Values estimated by a neural network for real and hypothetical materials (not first-principles results).

crystal; method; remark; electron barrier [eV]
phosphorene monolayer/Ti3C2Cl2; ML-r2SCAN+rVV10 with HSE06 band edges; this method failed a lab check; 0.7
monolayer ZrS2 on Sb(0001); ML-r2SCAN+rVV10 with HSE06 band edges; this method failed a lab check; 0.3
monolayer GeS on Sn(101); ML-r2SCAN+rVV10 with HSE06 band edges; this method failed a lab check; 1.0
SnSe2 monolayer/Nb (100); ML-r2SCAN+rVV10 with HSE06 band edges; this method failed a lab check; 0.3
WSSe monolayer (Se side down)/Y (0001); ML-r2SCAN+rVV10 with HSE06 band edges; this method failed a lab check; 0.6
monolayer PdS2 on Tl(0001); ML-r2SCAN+rVV10 with HSE06 band edges; this method failed a lab check; 0.4
Bi2Se3 monolayer/Ti (10-11); ML-r2SCAN+rVV10 with HSE06 band edges; this method failed a lab check; -0.5
ZrS2 monolayer/Pd (111); ML-r2SCAN+rVV10 with HSE06 band edges; this method failed a lab check; 0.6